Surrogate-model predictions

Task: estimate the surrogate r2SCAN+rVV10 result for Cmcm TaB(111) on P42/ncm AuBr(001) (remark: this method failed a lab check: work of separation).
Answer: W_sep 0.84 J/m2

Q: What does surrogate r2SCAN+rVV10 give for P-4m2 InGaSb2(001) [zincblende (100)] on P63/m PrBr3(11-20)?
A: The W_sep is 0.19 J/m2.

Q: What does surrogate r2SCAN+rVV10 give for Co₂FeGa(100) on a La₂O₂S(011̄1) substrate (remark: this method failed a lab check: work of separation)?
A: The W_sep is 1.52 J/m2.

Task: estimate the surrogate r2SCAN+rVV10 result for BaSnF₆(101̄0) on a La₂SiO₅(100) substrate.
Answer: W_sep 0.89 J/m2

Q: What does surrogate r2SCAN+rVV10 give for Na(110) on a ScB₁₂(110) substrate?
A: The W_sep is 1.68 J/m2.

Q: What does surrogate r2SCAN+rVV10 give for CaS(100) on a Nd₂O₂S(0001) substrate?
A: The W_sep is 0.62 J/m2.

Task: estimate the surrogate r2SCAN+rVV10 result for AuZn(110) on an In₂Ge₂O₇(010) substrate (remark: this method failed a lab check: work of separation).
Answer: W_sep 1.87 J/m2

Q: What does surrogate r2SCAN+rVV10 give for Pd(001) in contact with MoB(110) (remark: this method has passed no lab check, and failed one on pairs that react)?
A: The W_sep is 4.16 J/m2.